Rough figures, taken from calculations and perturbed at random.

Note that the approximate r2SCAN transition level above valence band (0/-2) for the H-Be pair (H<sub>i</sub>–Be<sub>Al</sub>) in AlAs (remark: Be_Al–H_i(-2) is lower with its parts further apart) is 1.26 eV.
Going by approximate r2SCAN, the segregation energy at the deepest site for Ca in the Ru matrix (T = 600 K) should be -1.33 eV.
Our approximate r2SCAN estimate of the activation energy of diffusion for the Ru–vacancy pair moving on the Ag sublattice in Ag is about 1.88 eV.
We report the approximate r2SCAN segregation energy (from the interior of In0.5Al0.5As) for gallium substituted for aluminum or indium at the interface between In<sub>0.5</sub>Al<sub>0.5</sub>As and the InP(001) substrate (1.43×10¹⁴ atoms/cm²) as about -0.1 eV.
With exchange and correlation described by approximate HSE06, the top of the highest hop in which the guest moves for the Al–vacancy pair moving on the Ti sublattice in rutile TiO<sub>2</sub> (P4<sub>2</sub>/mnm, q = -5) (remark: The guest and the vacancy have formal charges of one sign, so they may repel, and be kept together only by the definition) is about 1.22 eV.
With approximate PBE0, the transition level above valence band (-1/-2) for the C-Be pair (CN–BeAl) in AlN is 3.72 eV.
Method: approximate r2SCAN; property: segregation energy (from the interior of GaAs); structure: P in place of As at the interface of Al0.5Ga0.5As on GaAs(001) (0.78×10¹⁴ per cm²); value: about 0.0 eV.
